Estimates for ideal, clean interfaces

estimated r²SCAN+rVV10 gives the I-42m V3S(110)/Cmcm Nb2B3(111) interface a work of separation of 4 J/m².

estimated r²SCAN+rVV10 gives the Fd-3m LuIr2(111)/P63/mmc InSe(0001) interface (remark: this method failed a lab check: work of separation) a work of separation of 1.6 J/m².

estimated r²SCAN+rVV10 gives the P6/mmm LaCu2(10-11)/P-4m2 AlGaAs2(100) [zincblende (110)] interface (remark: this method failed a lab check: work of separation) a work of separation of 1.5 J/m².

estimated r²SCAN+rVV10 gives Fm-3m InTe(111) on I4/mmm Rb2CaH4(001) (remark: this method failed a lab check: work of separation) a work of separation of 0.3 J/m².

estimated r²SCAN+rVV10 gives Fd-3m LuRh2(110) on Pm-3m HoTl(110) a work of separation of 3.4 J/m².

estimated r²SCAN+rVV10 predicts that Ce(111)/KBr(001) (remark: this method failed a lab check: a work of adhesion's change between two substrates) has a work of separation of 0.4 J/m².

estimated r²SCAN+rVV10 gives the Pmmn Ag3Sn(001)/I41/amd YSi2(101) interface a work of separation of 1.8 J/m².

estimated r²SCAN+rVV10 predicts that Im-3m Ta(110) on Fm-3m KCl(100) (remark: this method failed a lab check: work of separation) has a work of separation of 0.4 J/m².

estimated r²SCAN+rVV10 predicts that the Pm-3m CuAu3(100)/P-62m SrAs(10-10) interface (remark: this method failed a lab check: work of separation) has a work of separation of 1.9 J/m².

estimated r²SCAN+rVV10 predicts that the P-6m2 MoP(10-10)/P63/mmc Ru2B3(10-12) interface has a work of separation of 3 J/m².

estimated r²SCAN+rVV10 predicts that the P-6m2 TaN(10-10)/Fm-3m LaS(100) interface has a work of separation of 2 J/m².

estimated r²SCAN+rVV10 gives the Fm-3m HoAs(100)/Fm-3m PmPo(100) interface a work of separation of 1 J/m².

estimated r²SCAN+rVV10 predicts that the P63/mmc Hf(0001)/P212121 Ag2SiO3(001) interface (remark: this method failed a lab check: work of separation) has a work of separation of 4 J/m².

estimated r²SCAN+rVV10 predicts that the P63/mmc Ti3Al(10-10)/F-43m CuI(100) interface (remark: this method failed a lab check: work of separation) has a work of separation of 1.7 J/m².

estimated r²SCAN+rVV10 predicts that the P6/mmm YCu5(0001)/Pm-3m BaSnO3(100) interface (remark: this method failed a lab check: work of separation) has a work of separation of 3 J/m².

estimated r²SCAN+rVV10 predicts that the P6/mmm ThNi2(0001)/Fm-3m HfB12(110) interface has a work of separation of 5.1 J/m².

estimated r²SCAN+rVV10 predicts that the Pm-3m NiAl(110)/Im-3m V(100) interface has a work of separation of 3.6 J/m².

estimated r²SCAN+rVV10 gives Mg(0001)/MoSi2(001) (remark: this method has passed no lab check, and failed one on pairs that react) a work of separation of 2 J/m².

estimated r²SCAN+rVV10 predicts that the P63/mmc Ti2GaC(0001)/P-62m SrAs(10-10) interface (remark: this method failed a lab check: work of separation) has a work of separation of 2.5 J/m².

estimated r²SCAN+rVV10 predicts that the P63/mcm Zr5Si3(10-10)/Fm-3m Au(111) interface has a work of separation of 3.8 J/m².

estimated r²SCAN+rVV10 gives the P63/mmc Ti(10-10)/I-4 Ti3Ge(110) interface a work of separation of 4 J/m².

estimated r²SCAN+rVV10 gives the Cmcm FeAl6(111)/Pm-3n V3Sb(100) interface a work of separation of 3.6 J/m².

estimated r²SCAN+rVV10 gives the P4/mmm NbRu(111)/Fm-3m PbTe(110) interface (remark: this method failed a lab check: work of separation) a work of separation of 2.2 J/m².

estimated r²SCAN+rVV10 gives the P4mm BaTiO3(110)/Pbam PbZrO3(001) interface a work of separation of 1.3 J/m².